Formula	Theory	Remark	Mean bond distance [angstrom]
glassy Al₁₉Ca₃₈Te₄₃	ML-r2SCAN+rVV10	a learned potential made the glass	2.860
amorphous Si33As19Se48	ML-r2SCAN+rVV10	a learned potential made the glass	2.338
amorphous W60Ni29P11	ML-r2SCAN	a learned potential made the glass	2.718
glassy AlZrTaPOxNy (Al:Zr:Ta:P = 52:32:10:6, O:N = 78:22)	ML-r2SCAN+rVV10	a learned potential made the glass	1.960
glassy In₀.₅Ga₀.₃₆Ba₀.₁₄O₁.₄₃	ML-r2SCAN+rVV10	a learned potential made the glass	2.185
melt-quenched amorphous Al₁₆B₁₅C₅W₆₄	ML-r2SCAN	a learned potential made the glass	2.711
glassy Ga₃₁S₆₉	ML-r2SCAN+rVV10	a learned potential made the glass	2.268
amorphous Mo63B37 oxynitride with 14% N	ML-r2SCAN+rVV10	a learned potential made the glass	1.822
glassy Si₀.₅₈Zn₀.₁₆Mg₀.₁₆Al₀.₁O₁.₆₃	ML-r2SCAN+rVV10	a learned potential made the glass	1.771
glassy Bi₁₉Te₈₁	ML-r2SCAN+rVV10	a learned potential made the glass	2.890
glassy W₀.₇₄Al₀.₂₃Ba₀.₀₃O₂.₅₉₅	ML-r2SCAN+rVV10	a learned potential made the glass	1.869
amorphous B14S42Ta44	ML-r2SCAN+rVV10	a learned potential made the glass	2.521